Learned estimates of DFT results (not simulated directly)

## Rh3Be in P63/mmc, no. 194, (20-21)-oriented surface
ML-r²SCAN results
work function φ: 5.0 eV

## PrNi5Si in P63/mmc, (10-10) surface
ML-r²SCAN results
work function φ: 3.8 eV